{"compound": "Cd2La2SbPO2", "space_group": "P4mm", "method": "ML-r2SCAN", "P-wave velocity VP [km/s]": 4.23}
{"compound": "Ta5Ga4Sn6Ge8Rh4", "space_group": "R3", "method": "ML-r2SCAN", "P-wave velocity VP [km/s]": 4.60}
{"compound": "SnIn3Y4", "space_group": "Pmm2", "method": "ML-r2SCAN", "P-wave velocity VP [km/s]": 4.29}
{"compound": "La2Ir2Cd", "space_group": "P4/mbm", "method": "ML-r2SCAN", "P-wave velocity VP [km/s]": 3.45}
{"compound": "zirconium tungstate (ZrW2O8)", "space_group": "P-3m1", "method": "ML-r2SCAN", "P-wave velocity VP [km/s]": 3.16}
{"compound": "CsGeAl3O7", "space_group": "Pna2_1", "method": "ML-r2SCAN", "P-wave velocity VP [km/s]": 5.29}
{"compound": "MnSrBaO4", "space_group": "I4mm", "method": "ML-r2SCAN+U", "P-wave velocity VP [km/s]": 5.98}
{"compound": "Hf2Na2Sb2O", "space_group": "Im-3m", "method": "ML-r2SCAN", "P-wave velocity VP [km/s]": 3.86}
{"compound": "Fe2O4Cl5", "space_group": "P1", "method": "ML-r2SCAN+rVV10", "P-wave velocity VP [km/s]": 2.80}
{"compound": "Co9Y2Mg", "space_group": "I4_1/amd", "method": "ML-r2SCAN", "P-wave velocity VP [km/s]": 4.97}
{"compound": "RuMg4Sr6F24", "space_group": "Cmcm", "method": "ML-r2SCAN", "P-wave velocity VP [km/s]": 5.41}
{"compound": "Al4GaRu", "space_group": "P6_322", "method": "ML-r2SCAN", "P-wave velocity VP [km/s]": 6.78}
{"compound": "Si3Rh4Zn", "space_group": "P-1", "method": "ML-r2SCAN", "P-wave velocity VP [km/s]": 6.04}
{"compound": "CoAuRh2Sr", "space_group": "I4mm", "method": "ML-r2SCAN", "P-wave velocity VP [km/s]": 4.14}
{"compound": "AlH2As3O10", "space_group": "P2_1/c", "method": "ML-r2SCAN", "P-wave velocity VP [km/s]": 5.30}
{"compound": "W5SrSi3", "space_group": "Pmm2", "method": "ML-r2SCAN", "P-wave velocity VP [km/s]": 5.06}